Approximate values from a learned model for known or invented materials.

La₈CoOZr₂ [P2/m]
functional: ML-r2SCAN
cohesive energy including spin-orbit coupling: 4.6 eV/atom

NaNd₂HO₃ [Immm]
functional: ML-r2SCAN
polaron-renormalized electron effective mass: 1.3 m0

La2Ni3Ag8Ir [P3]
functional: ML-r2SCAN
elastic stiffness C33: 147 GPa

ordered SiTe₁.₂₅Se₀.₇₅ [I-4c2]
functional: ML-r2SCAN+rVV10
effective mass of electrons in the (001) plane: 0.8 m0

LiFe3O8 [C2/m]
functional: ML-r2SCAN+U
largest gap in the phonon spectrum: 107 cm⁻¹

Ti9FeB6 [I4/m]
functional: ML-r2SCAN
min(E_non-FM) − EFM: -7 meV per magnetic atom

Cs₂HfTe₃O₁₂ [R-3m]
functional: ML-r2SCAN+SOC
conduction band spin-splitting energy: 0 meV

MoHKSe₄O [P-1]
functional: ML-r2SCAN+rVV10
ΔE(VB1–VB2): 0.09 eV

barium monofluoride (BaF) [P4/nmm]
functional: ML-r2SCAN+rVV10
electronic density of states at the Fermi level N(EF): 0.41 per eV per atom

AgMg(110)/tetragonal zirconia-type ZrO₂(101) stack
functional: ML-r2SCAN+rVV10
remark: this method failed a lab check
equilibrium wetting angle θeq: 93 °

CrTiVTe₄ [Cm]
functional: ML-r2SCAN
F_vib(600 K): -182 meV/atom

RhPtIn [P6₃/mmc]
functional: ML-r2SCAN
predicted band gap in the presence of spin-orbit coupling: 0.0 eV

K₂MgBr₂F₂ [I4/mmm]
functional: ML-r2SCAN+rVV10 shifted to the HSE06 gap
refractive index along the c axis at 589 nm: 1.7

VNiP₈ [P-31c], Vac_Ni⁰, under nickel-rich conditions
functional: ML-r2SCAN
Δμ_tot: 0.0 Bohr magnetons

KAl₅Se₈ [F-43m]
functional: ML-r2SCAN
integrated intensity of the strongest infrared absorption band: 3002 km/mol

film of LiF(100) on LiF(100), fit 2
functional: ML-r2SCAN+rVV10
minimum distance across the interface d_min: 2.0 angstrom